A fitted model's guesses for possibly hypothetical materials (not calculations)

We ran an ML model of a dielectric-dependent hybrid with spin–orbit coupling on the PbTiO3/YLu0.25In0.75O3 heterojunction, strained to BaSn0.5Ge0.5O3 (001) (remark: this method failed a lab check) and found that its electron barrier from the first layer into the second is 1.93 eV.

When the Y0.5La0.5ScO3/K0.5Ag0.5Ta0.75Nb0.25O3 heterojunction, strained to NdScO3 (001) is calculated with an ML model of a dielectric-dependent hybrid with spin–orbit coupling (remark: this method failed a lab check), the electron barrier from the first layer into the second is -2.73 eV.

We ran an ML model of a dielectric-dependent hybrid with spin–orbit coupling on the β-Ga1.75In0.25O3/β-Ga0.75Al1.25O3 heterojunction, strained to β-Al0.25In0.5Ga1.25O3 (−201) (remark: this method failed a lab check) and found that its electron barrier from the first layer into the second is 0.93 eV.

We ran an ML model of a dielectric-dependent hybrid with spin–orbit coupling on the β-AlGaO3/β-Al0.25In0.25Ga1.5O3 heterojunction, strained to β-In0.5Ga1.5O3 (010) (remark: this method failed a lab check) and found that its electron barrier from the first layer into the second is -0.93 eV.

We ran an ML model of a dielectric-dependent hybrid with spin–orbit coupling on the Na0.5K0.5TaO3/Sr0.5Pb0.5Zr0.75Ti0.25O3 heterojunction, strained to SrSnO3 (001) (remark: this method failed a lab check) and found that its electron barrier from the first layer into the second is 0.62 eV.

We ran an ML model of a dielectric-dependent hybrid with spin–orbit coupling on the BaTiO3/PbZrO3 heterojunction, strained to BaSn0.5Ti0.5O3 (001) (remark: this method failed a lab check) and found that its electron barrier from the first layer into the second is 0.84 eV.

We ran an ML model of a dielectric-dependent hybrid with spin–orbit coupling on the β-Al1.25In0.25Sc0.5O3/β-AlGa0.5In0.5O3 heterojunction, strained to β-Ga2O3 (001) (remark: this method failed a lab check) and found that its electron barrier from the first layer into the second is -1.17 eV.

We ran an ML model of a dielectric-dependent hybrid with spin–orbit coupling on the SrGe0.25Sn0.75O3/KNb0.5Ta0.5O3 heterojunction, strained to LaAlO3 (001) (remark: this method failed a lab check) and found that its electron barrier from the first layer into the second is -0.86 eV.

We ran an ML model of a dielectric-dependent hybrid with spin–orbit coupling on the β-Al1.25In0.25Ga0.5O3/β-Ga1.5Al0.5O3 heterojunction, strained to β-Al0.25In0.25Ga1.5O3 (001) (remark: this method failed a lab check) and found that its electron barrier from the first layer into the second is -0.30 eV.

When the Sr0.5Pb0.5Sn0.75Ti0.25O3/Bi0.5Y0.5ScO3 heterojunction, strained to AgSbO3 (001) is calculated with an ML model of a dielectric-dependent hybrid with spin–orbit coupling (remark: this method failed a lab check), the electron barrier from the first layer into the second is 0.54 eV.

When the β-Al0.5In0.25Ga1.25O3/β-In0.5Al1.5O3 heterojunction, strained to β-Ga2O3 (−201) is calculated with an ML model of a dielectric-dependent hybrid with spin–orbit coupling (remark: this method failed a lab check), the electron barrier from the first layer into the second is 0.73 eV.

When the AgTaO3/Y0.5Bi0.5Al0.25Sc0.75O3 heterojunction, strained to NdGaO3 (001) is calculated with an ML model of a dielectric-dependent hybrid with spin–orbit coupling (remark: this method failed a lab check), the electron barrier from the first layer into the second is 1.24 eV.

When the Pb0.5Ba0.5HfO3/Ba0.5Ca0.5Zr0.25Hf0.75O3 heterojunction, strained to SrTiO3 (001) is calculated with an ML model of a dielectric-dependent hybrid with spin–orbit coupling (remark: this method failed a lab check), the electron barrier from the first layer into the second is 1.04 eV.

We ran an ML model of a dielectric-dependent hybrid with spin–orbit coupling on the β-Al0.5In0.25Ga1.25O3/β-Ga1.5Al0.5O3 heterojunction, strained to β-AlGaO3 (010) (remark: this method failed a lab check) and found that its electron barrier from the first layer into the second is 0.33 eV.

We ran an ML model of a dielectric-dependent hybrid with spin–orbit coupling on KTaO3/PbGeO3 on CaZrO3(001) (remark: this method failed a lab check) and found that its electron barrier from the first layer into the second is -1.90 eV.

When KTaO3/Ba0.5Pb0.5TiO3 on PbTiO3(001) is calculated with an ML model of a dielectric-dependent hybrid with spin–orbit coupling (remark: this method failed a lab check), the electron barrier from the first layer into the second is -0.19 eV.

When the LaLuO3/BiLuO3 heterojunction, strained to Ba0.5Pb0.5HfO3 (001) is calculated with an ML model of a dielectric-dependent hybrid with spin–orbit coupling (remark: this method failed a lab check), the electron barrier from the first layer into the second is -2.47 eV.

We ran an ML model of a dielectric-dependent hybrid with spin–orbit coupling on the Ag0.5K0.5NbO3/Ba0.5Ca0.5Hf0.75Ti0.25O3 heterojunction, strained to KNbO3 (001) (remark: this method failed a lab check) and found that its electron barrier from the first layer into the second is 1.39 eV.

When the SrTiO3/LaSc0.75Al0.25O3 heterojunction, strained to BaTiO3 (001) is calculated with an ML model of a dielectric-dependent hybrid with spin–orbit coupling (remark: this method failed a lab check), the electron barrier from the first layer into the second is 2.60 eV.

We ran an ML model of a dielectric-dependent hybrid with spin–orbit coupling on the PbTiO3/AgNbO3 heterojunction, strained to LaSc0.5In0.5O3 (001) (remark: this method failed a lab check) and found that its electron barrier from the first layer into the second is -0.37 eV.

When the β-Ga1.75Al0.25O3/β-In0.5Al0.5GaO3 heterojunction, strained to β-Al1.5Ga0.5O3 (−201) is calculated with an ML model of a dielectric-dependent hybrid with spin–orbit coupling (remark: this method failed a lab check), the electron barrier from the first layer into the second is -0.23 eV.

When the β-Al0.5In0.25Ga1.25O3/β-Al1.5In0.25Ga0.25O3 heterojunction, strained to β-Al0.75In0.5Ga0.75O3 (010) is calculated with an ML model of a dielectric-dependent hybrid with spin–orbit coupling (remark: this method failed a lab check), the electron barrier from the first layer into the second is 0.70 eV.

When the CaZrO3/KSb0.5Ta0.5O3 heterojunction, strained to Ba0.5Sr0.5TiO3 (001) is calculated with an ML model of a dielectric-dependent hybrid with spin–orbit coupling (remark: this method failed a lab check), the electron barrier from the first layer into the second is -1.22 eV.

We ran an ML model of a dielectric-dependent hybrid with spin–orbit coupling on the Ag0.5Na0.5SbO3/KTaO3 heterojunction, strained to SrZrO3 (001) (remark: this method failed a lab check) and found that its electron barrier from the first layer into the second is 1.66 eV.